Machine-learning estimates, not calculations

{"compound": "monoclinic Ga2O3", "system": "iron-carbon pair (Fe_Ga–C_Ga)", "method": "estimated DFT-HSE06", "binding energy (energy cost of separating the pair) for C_Ga^1+ + Fe_Ga^1+ ⇌ (C_Ga–Fe_Ga)^2+ [eV]": 0.18}
{"compound": "monoclinic HfO2", "system": "potassium-copper pair (K_i–Cu_i)", "method": "ML-DFT-HSE06", "binding energy (energy cost of separating the pair) for Cu_i^3+ + K_i^1+ ⇌ (Cu_i–K_i)^4+ [eV]": -0.42}
{"compound": "bixbyite In2O3", "space_group": "Ia-3", "system": "Al on In's site next to I on O's site", "method": "ML-predicted DFT-HSE06", "binding energy (energy cost of separating the pair) for Fermi level at the host's own trapped hole's level [eV]": 0.67}
{"compound": "α-SnO", "system": "hydrogen-magnesium pair (H_i–Mg_Sn)", "method": "ML-estimated DFT-HSE06", "binding energy (energy cost of separating the pair) for neutral pair from neutral constituents [eV]": 0.58}
{"compound": "wurtzite AlN", "system": "tantalum-hafnium pair (Ta_Al–Hf_Al)", "method": "estimated DFT-HSE06", "binding energy (energy cost of separating the pair) for Hf_Al^1- + Ta_Al^0 ⇌ (Hf_Al–Ta_Al)^1- [eV]": 1.75}
{"compound": "monoclinic ZrO2", "space_group": "P21/c", "system": "potassium-aluminum pair (K_Zr–Al_Zr)", "method": "surrogate DFT-HSE06", "binding energy (energy cost of separating the pair) for neutral pair from neutral constituents [eV]": 2.26}
{"compound": "α-quartz SiO2", "space_group": "P3221", "system": "yttrium-lithium pair (Y_Si–Li_Si)", "method": "ML-DFT-HSE06", "binding energy (energy cost of separating the pair) for Li_Si^0 + Y_Si^1- ⇌ (Li_Si–Y_Si)^1- [eV]": 2.75}
{"compound": "Si-I", "system": "chromium-chlorine pair (Cr_i–Cl_i)", "method": "ML-DFT-HSE06", "binding energy (energy cost of separating the pair) for Cl_i^0 + Cr_i^1+ ⇌ (Cl_i–Cr_i)^1+ [eV]": 0.93}
{"compound": "zinc-blende GaAs", "space_group": "F-43m", "system": "iron-nickel pair (Fe_i–Ni_Ga)", "method": "estimated DFT-HSE06", "binding energy (energy cost of separating the pair) for E_F at the VBM [eV]": 0.41}
{"compound": "h-BN", "space_group": "P63/mmc", "system": "indium-gallium pair (In_B–Ga_B)", "method": "ML-estimated DFT-HSE06", "binding energy (energy cost of separating the pair) for Ga_B^0 + In_B^1+ ⇌ (Ga_B–In_B)^1+ [eV]": 0.33}
{"compound": "sinoite (Si2N2O)", "system": "tungsten-oxygen pair (W_Si–O_N)", "method": "surrogate DFT-HSE06", "binding energy (energy cost of separating the pair) for O_N^1- + W_Si^1- ⇌ (O_N–W_Si)^2- [eV]": 1.37}
{"compound": "HfZrO4", "space_group": "Pc", "system": "Ga on Zr's site next to Lu on Hf's site, an ordered alloy", "method": "estimated DFT-HSE06", "binding energy (energy cost of separating the pair) for neutral pair from neutral constituents [eV]": 0.91}
{"compound": "4H-SiC", "system": "antimony-sulfur pair (Sb_Si–S_Si)", "method": "ML-estimated DFT-HSE06", "binding energy (energy cost of separating the pair) for E_F at the VBM [eV]": -0.9}
{"compound": "zinc-blende SiGe", "system": "tungsten-niobium pair (W_Si–Nb_Si), an ordered alloy", "method": "surrogate DFT-HSE06", "binding energy (energy cost of separating the pair) for E_F at the VBM [eV]": -0.29}
{"compound": "beta-Si3N4", "system": "iron-magnesium pair (Fe_i–Mg_Si)", "method": "ML-estimated DFT-HSE06", "binding energy (energy cost of separating the pair) for E_F at the VBM [eV]": 2.63}
{"compound": "theta-Al2O3", "system": "sodium-silicon pair (Na_i–Si_Al)", "method": "surrogate DFT-HSE06", "binding energy (energy cost of separating the pair) for Si_Al^1+ + Na_i^1+ ⇌ (Si_Al–Na_i)^2+ [eV]": -0.45}